README: all listed values are machine-learned estimates of what the stated method would give and should not be cited as calculations or measurements. Some random noise has been added.

Estimated work of separation for a film of W (110) on B-ended Mo$_2$B (001) with 13.1 atoms of chlorine per square nanometre at the interface (remark: this method has passed no lab check, and failed one on pairs that react) (estimated r2SCAN+rVV10): about 1.49 J/m2.
Next is the Ag (001)/Al-ended Ti$_2$AlC (0001) interface after the addition of fluorine at 2.1 atoms per nm² (remark: this method has passed no lab check, and failed one on pairs that react), where estimated r2SCAN+rVV10 puts the relaxed film-substrate work of separation at about 2.07 J/m2.
Within estimated r2SCAN+rVV10, the relaxed separation energy per unit area for the Rh (111)/TiSi (110) stack with a sheet density of 1.3e15 boron atoms per cm² between the layers (remark: this method has passed no lab check, and failed one on pairs that react) comes to about 3.9 J/m2.
As for a film of Cr (110) on Zr-ended Zr$_2$SnC (0001) with fluorine at a coverage of 0.75 ML at the interface (remark: this method has passed no lab check, and failed one on pairs that react), the relaxed separation work (lower of the values for leaving the impurity on the film or on the substrate) with estimated r2SCAN+rVV10 comes out at 0.9 J/m2.
For a film of TiN (001) on Ti-ended Ti$_3$SiC$_2$ (0001) with hydrogen at a coverage of 0.18 ML at the interface (remark: this method has passed no lab check, and failed one on pairs that react), the relaxed work of adhesion expected from estimated r2SCAN+rVV10 is 2.3 J/m2.
Here the work of separation for W (110) bonded to Si-ended CoSi (111) with oxygen at 1/3 monolayer coverage in between (remark: not checked against measurements) is given by estimated r2SCAN as 2.2 J/m2.
